Mg(0001) on TiSi(110) (FeB structure)
functional: ML-r2SCAN+rVV10
vertical distance across the interface: 1.90 Å

Al(111)–Al-terminated V$_{2}$AlC(0001) interface
functional: ML-r2SCAN+rVV10
vertical distance across the interface: 2.38 Å

CuPd(110)–CaMoO$_{4}$(001) interface
functional: ML-r2SCAN+rVV10
vertical distance across the interface: 2.08 Å

Be(0001)–graphite-type C(0001) interface
functional: ML-r2SCAN+rVV10
vertical distance across the interface: 3.60 Å

Pt(111)–B-terminated Ta$_{2}$B(001) interface
functional: ML-r2SCAN+rVV10
vertical distance across the interface: 1.58 Å

Ag(001)–CaCO$_{3}$(10−14) interface
functional: ML-r2SCAN+rVV10
vertical distance across the interface: 2.40 Å

Pt$_{3}$Sn(111)–Hf-terminated SrHfO$_{3}$(101) interface
functional: ML-r2SCAN+rVV10
vertical distance across the interface: 2.27 Å

Fe(110) on VSi2(11−21) (C40 structure)
functional: ML-r2SCAN+rVV10
vertical distance across the interface: 1.84 Å

Ir(111)–MoB$_{2}$(01−12) interface
functional: ML-r2SCAN+rVV10
vertical distance across the interface: 1.86 Å

Mg(0001)–corundum-type Al$_{2}$O$_{3}$(01−12) interface
functional: ML-r2SCAN+rVV10
vertical distance across the interface: 1.96 Å

CoAl(110)–Ta-terminated tungsten carbide-type TaN(0001) interface
functional: ML-r2SCAN+rVV10
vertical distance across the interface: 2.23 Å

La(111)–AlN(10−10) interface
functional: ML-r2SCAN+rVV10
vertical distance across the interface: 2.30 Å

Nb(110)–Nb-terminated NbB$_{2}$(0001) interface
functional: ML-r2SCAN+rVV10
vertical distance across the interface: 2.43 Å

Li(110)–LiF(001) interface
functional: ML-r2SCAN+rVV10
vertical distance across the interface: 2.36 Å

Sb(0001)–YVO$_{4}$(110) interface
functional: ML-r2SCAN+rVV10
vertical distance across the interface: 2.62 Å

TiAl(101)–rutile-type GeO$_{2}$(100) interface
functional: ML-r2SCAN+rVV10
vertical distance across the interface: 1.04 Å

Cr(110)–TeO$_{2}$(101) interface
functional: ML-r2SCAN+rVV10
vertical distance across the interface: 1.29 Å

In(101)–Pb-terminated PbTiO$_{3}$(100) interface
functional: ML-r2SCAN+rVV10
vertical distance across the interface: 2.95 Å

NiAl(110)–NaTaO$_{3}$(001) interface
functional: ML-r2SCAN+rVV10
vertical distance across the interface: 1.88 Å

Sr(111)–Nb$_{2}$C(0001) interface
functional: ML-r2SCAN+rVV10
vertical distance across the interface: 3.00 Å

Pd(111)–TiN(001) interface
functional: ML-r2SCAN+rVV10
vertical distance across the interface: 2.24 Å

Au(001) on Ga-ended Ti2GaC(0001) (211 MAX structure)
functional: ML-r2SCAN+rVV10
vertical distance across the interface: 1.98 Å

RuAl(110)–Ni$_{2}$Si(101) interface
functional: ML-r2SCAN+rVV10
vertical distance across the interface: 1.82 Å

Cu(111)–ZrSi(210) interface
functional: ML-r2SCAN+rVV10
vertical distance across the interface: 1.81 Å

Rh(111)–MgO(110) interface
functional: ML-r2SCAN+rVV10
vertical distance across the interface: 2.19 Å

Ga(010) on WB(112) (α-MoB structure)
functional: ML-r2SCAN+rVV10
vertical distance across the interface: 1.75 Å

Sn(100)–W$_{5}$Si$_{3}$(101) interface
functional: ML-r2SCAN+rVV10
vertical distance across the interface: 2.05 Å

Ru(0001) on CoSi(001) (FeSi structure)
functional: ML-r2SCAN+rVV10
vertical distance across the interface: 1.93 Å

CuPd(110)–SrF$_{2}$(110) interface
functional: ML-r2SCAN+rVV10
vertical distance across the interface: 2.45 Å

Cu$_{3}$Au(111)–ZrSiO$_{4}$(100) interface
functional: ML-r2SCAN+rVV10
vertical distance across the interface: 1.98 Å

Y(0001) on Zr-ended SrZrO3(101) (orthorhombic perovskite structure)
functional: ML-r2SCAN+rVV10
vertical distance across the interface: 1.79 Å

Sn(100)–CaF$_{2}$(110) interface
functional: ML-r2SCAN+rVV10
vertical distance across the interface: 2.91 Å